Estimated by a model fitted to DFT

Iron in an interstitial position neighboring a lithium substitutional on gallium in hexagonal gallium nitride was studied in surrogate DFT-HSE06 (remark: shallow levels aren't counted), where its (2+/+) defect level below the bottom of the conduction band equals 2.8 eV. Nitrogen in an interstitial position neighboring hydrogen in an interstitial position in monoclinic zirconia [P2₁/c] was studied in ML-DFT-HSE06 (remark: shallow levels aren't counted), where its (4+/3+) defect level below the bottom of the conduction band equals 4.31 eV. Within ML-predicted DFT-HSE06, manganese in an interstitial position neighboring lithium in an interstitial position in diamond cubic silicon (remark: shallow levels aren't counted) is found to have a (2+/+) defect level below the bottom of the conduction band of 0.52 eV. A zinc substitutional on strontium neighboring an arsenic substitutional on titanium in antiferrodistortive strontium titanate was studied in estimated DFT-HSE06 (remark: shallow levels aren't counted), where its (-/3-) defect level below the bottom of the conduction band equals 0.03 eV. A sodium substitutional on lanthanum neighboring an iron substitutional on aluminum in rhombohedral lanthanum aluminate [R-3c] was studied in ML-estimated DFT-HSE06 (remark: shallow levels aren't counted), where its (2-/3-) defect level below the bottom of the conduction band equals 1.44 eV. Within ML-predicted DFT-HSE06, the oxygen self-interstitial neighboring a lithium substitutional on indium in bixbyite indium oxide [Ia-3] (remark: shallow levels aren't counted) is found to have a (+/0) defect level below the bottom of the conduction band of 1.85 eV. Within ML-DFT-HSE06, fluorine in an interstitial position neighboring a niobium substitutional on hafnium in o-hafnium oxide [Pca2₁] (remark: shallow levels aren't counted) is found to have a (2+/+) defect level below the bottom of the conduction band of 5.58 eV. The oxygen self-interstitial neighboring a manganese substitutional on gallium in β-gallium oxide [C2/m] was studied in estimated DFT-HSE06 (remark: shallow levels aren't counted), where its (0/-) defect level below the bottom of the conduction band equals 1.38 eV. An iron substitutional on yttrium neighboring a carbon substitutional on oxygen in C-type yttrium oxide was studied in ML-estimated DFT-HSE06 (remark: shallow levels aren't counted), where its (0/-) defect level below the bottom of the conduction band equals 1.77 eV. Within ML-estimated DFT-HSE06, Cl on O's site next to interstitial F in alpha-Al2O3 [R-3c] (remark: shallow levels aren't counted) is found to have a (+/0) defect level below the bottom of the conduction band of 6.71 eV. Iron in an interstitial position neighboring a silicon substitutional on arsenic in c-boron arsenide was studied in surrogate DFT-HSE06 (remark: shallow levels aren't counted), where its (0/-) defect level below the bottom of the conduction band equals 0.24 eV. A titanium substitutional on aluminum neighboring a lanthanum substitutional on aluminum in wurtzite aluminum nitride was studied in ML-predicted DFT-HSE06 (remark: shallow levels aren't counted), where its (0/-) defect level below the bottom of the conduction band equals 0.73 eV. An yttrium substitutional on indium neighboring a calcium substitutional on gallium in IGZO [P2/m] (an ordered alloy) was studied in ML-estimated DFT-HSE06 (remark: shallow levels aren't counted), where its (+/0) defect level below the bottom of the conduction band equals 2.73 eV. A gallium-on-arsenic antisite defect neighboring a carbon substitutional on arsenic in zinc-blende gallium arsenide [F-43m] was studied in ML-DFT-HSE06 (remark: shallow levels aren't counted), where its (2-/3-) defect level below the bottom of the conduction band equals 0.28 eV. Within ML-estimated DFT-HSE06, an aluminum substitutional on silicon neighboring an aluminum substitutional on silicon in 4H-silicon carbide [P6₃mc] (remark: shallow levels aren't counted) is found to have a (-/2-) defect level below the bottom of the conduction band of 2.31 eV. Manganese in an interstitial position neighboring a cadmium substitutional on silicon in sinoite (disilicon dinitride oxide) was studied in surrogate DFT-HSE06 (remark: shallow levels aren't counted), where its (+/0) defect level below the bottom of the conduction band equals 4.81 eV.